{"compound": "CaMgC2O6(10-11)/SrCu2O2(100) interface", "method": "ML-r²SCAN+rVV10", "remark": "this method failed a lab check", "interfacial work of separation [J m-2]": 0.9}
{"compound": "PbClF(001)/V2MoO8(100) interface", "method": "ML-r²SCAN+rVV10", "remark": "this method failed a lab check", "interfacial work of separation [J m-2]": 0.5}
{"compound": "BaZnSiO4", "space_group": "Pc", "system": "(10-2) face, from the bulk band edges", "method": "ML-HSE06 hybrid DFT", "ionisation energy [eV]": 6.7}
{"compound": "Sc2Cu3Al", "space_group": "P63/mmc", "method": "ML-r2SCAN meta-GGA", "G [GPa]": 59}
{"compound": "CuGeSb", "space_group": "I4/mmm", "method": "ML-r²SCAN+rVV10", "formation energy [eV/atom]": 0.2}
{"compound": "amorphous AlSiLaHfOxNy (Al:Si:La:Hf = 55:20:14:11, O:N = 83:17)", "method": "ML-r²SCAN+rVV10", "remark": "a learned potential made the glass", "formation energy E_f [eV/atom]": -3.0}
{"compound": "Ti6V5InPt9Au3", "space_group": "I-4m2", "method": "ML-r2SCAN meta-GGA", "formation energy [eV/atom]": -0.7}
{"compound": "SrBiScRuO6", "space_group": "P1", "method": "ML-r²SCAN+U", "hole effective mass m_h* [m_0]": 5}
{"compound": "I4/mmm Ba2ZnN2(001) on P212121 BaSiO3(001)", "method": "ML-r²SCAN+rVV10 with HSE06 band edges", "valence band offset of Ba2ZnN2 with respect to BaSiO3 [eV]": 3.9}
{"compound": "KTaO3/YLuO3 interface, pseudomorphic on SrTiO3(001)", "method": "an ML model of a dielectric-dependent hybrid with spin–orbit coupling", "remark": "this method failed a lab check", "conduction band offset of YLuO3 with respect to KTaO3 [eV]": 3.2}
{"compound": "KO", "space_group": "Cm", "method": "ML-r2SCAN meta-GGA", "predicted bandgap [eV]": 2.7}
{"compound": "Sm3CuSiS7", "space_group": "P6_3", "method": "ML-HSE06 hybrid DFT", "remark": "4f levels left out", "predicted bandgap [eV]": 2.7}
{"compound": "amorphous Zr75Zn25 oxide", "method": "ML-r²SCAN with HSE06's shift", "remark": "a learned potential made the glass; this method failed a lab check", "predicted Tauc gap [eV]": 5.0}
{"compound": "ScPd contact to β-Ga2O3(100)", "method": "ML-r2SCAN meta-GGA", "interfacial energy per unit area (γ_int) [J m-2]": -3.8}
{"compound": "Gd3NbO7(111)/rhombohedral Ga2O3(0001) interface, coincidence cell 2", "method": "ML-r²SCAN+rVV10", "remark": "this method failed a lab check", "interfacial work of separation [J m-2]": 2.1}
{"compound": "SiAlAs2Se2", "space_group": "R3m", "method": "ML-r²SCAN+rVV10", "predicted bandgap [eV]": 0.2}